Ag3AsS3 (R3c) / ML-r²SCAN and r²SCAN+rVV10 / electronic dielectric constant 7.66
Li2UMo2O10 (P-6m2) / ML-DFT-HSE06 / electronic dielectric constant 3.44
ordered Mg0.5Cd0.5S (I-42d) / ML-DFT-HSE06 / electronic dielectric constant 4.41
Na2BeSm2O5 (C2/c) / ML-DFT-HSE06 / electronic dielectric constant 3.41
YScGeS5 (P4_332) / ML-DFT-r2SCAN / ε_elec from r2SCAN 6.19
AlIn2Ga3P6 (P213) / ML-DFT-HSE06 / electronic dielectric constant 9.0
Mg3SiGeP6 (P1) / ML-DFT-HSE06 / electronic dielectric constant 8.1
LiAuF4 (I4_1/a) / ML-DFT-HSE06 / electronic dielectric constant 2.48
BiSbTeS2 (Pnma) / ML-DFT-r2SCAN / electronic dielectric constant 14.9
BaZnO2 (P3_121) / ML-HSEsol / electronic dielectric constant 3.59
ordered CsGa0.5Al0.5Se1.5S0.5 (C2/c) / ML-r²SCAN and r²SCAN+rVV10 / electronic dielectric constant 3.91
Y2MgCO6 (P21/c) / ML-DFT-HSE06 / electronic dielectric constant 3.47
PbGe3O8 (Immm) / ML-DFT-r2SCAN / electronic dielectric constant 4.73
C18H14BrNO2S (P-1) / ML-DFT-HSE06 / electronic dielectric constant 3.03
NaCu2AgF6 (C2/m) / ML-DFT-HSE06 / electronic dielectric constant 2.43
Rb2NaMoF6 (Fm-3m) / ML-DFT-HSE06 / electronic dielectric constant 2.16